Estimated by a model fitted to DFT

m-HfO2, complex formed by a tungsten-for-hafnium substitution and a carbon-for-oxygen substitution by surrogate DFT-HSE06 → pair binding energy (C_O^2- + W_Hf^1- -> (C_O-W_Hf)^3-, energy cost of separating the pair) -0.04 eV
theta-Al2O3, complex formed by a vacant aluminum site and a carbon-for-oxygen substitution by ML-DFT-HSE06 (remark: shallow levels aren't counted) → E(1+/0) - E_VBM 2.68 eV
4H-SiC, interstitial copper (Cu_i) diffusion, neutral by estimated DFT-r2SCAN → migration barrier 1.21 eV
monoclinic Ga2O3, complex formed by a lithium interstitial defect and a phosphorus-for-oxygen substitution by estimated DFT-HSE06 → pair binding energy (neutral defects, energy cost of separating the pair) 2.14 eV
Si, complex formed by antimony at a substitutional site and oxygen at a substitutional site by estimated DFT-HSE06 → pair binding energy (EF at the VBM, energy cost of separating the pair) 0.38 eV
monoclinic ZrO2, complex formed by a scandium-for-zirconium substitution and a sulfur-for-oxygen substitution by ML-estimated DFT-HSE06 → pair binding energy (S_O^0 + Sc_Zr^1- -> (S_O-Sc_Zr)^1-, energy cost of separating the pair) 0.28 eV
GaN, complex formed by a sodium interstitial defect and a lanthanum-for-gallium substitution by ML-estimated DFT-HSE06 → pair binding energy (La_Ga^0 + Na_i^1+ -> (La_Ga-Na_i)^1+, energy cost of separating the pair) 0.18 eV
monoclinic InGaZnO4 (P2/m, #10), complex formed by a manganese-for-indium substitution and a cadmium-for-gallium substitution, ordered alloy phase by ML-estimated DFT-HSE06 (remark: shallow levels aren't counted) → E(2+/1+) - E_VBM 0.01 eV